# Neural-network predictions for known or invented materials (not first-principles results)

formula	space group	functional	remark	result
AlGaAs₂(110) with a Ta overlayer	-	ML-r2SCAN	-	interface energy 0.56 J/m^2
LaHf2ScTi24N35	P4/nbm	ML-HSE06	-	estimated Eg 0.00 eV
NF3	Pa-3	ML-r2SCAN	without LO-TO splitting	highest-frequency Γ mode without LO–TO splitting 1406 cm-1
Fe(110)–monolayer WSSe (S side down) interface	-	ML-r2SCAN+rVV10	-	unrelaxed work of separation W_sep 1.40 J/m^2
InSbSiSe₅	P1̄, #2	ML-r2SCAN+rVV10	-	me* 0.53 m_e
GaAs(110) with a RhO₂ overlayer	-	ML-r2SCAN	-	interface energy -2.88 J/m^2
Fe₆Sn₂Ge	P6̄2m, #189	ML-r2SCAN	-	shear modulus 42.5 GPa
Rh(111)/La-terminated La₂SiO₅(010) (X1 oxyorthosilicate type) stack	-	ML-r2SCAN+rVV10 with HSE06 band edges	-	Ec − EF at the interface 2.87 eV
a-SiO₂/a-HfO₂ (Ta oxide layer, 3.6×10¹⁴ cations cm⁻²)	-	ML-r2SCAN	a learned potential made the glass; this method failed a lab check; the HfO2 is largely crystalline	threshold-voltage change (ΔVTH) -0.220 V
CoAgGe2	Fm-3m	ML-r2SCAN	-	E_f 0.26 eV per atom
Au(111)/NaCl(110) (rock salt type) stack	-	ML-r2SCAN+rVV10 with HSE06 band edges	-	Ec − EF at the interface 3.57 eV
ZrTe₃Pd₆Rh	C2/m, #12	ML-r2SCAN	-	E_f -0.45 eV per atom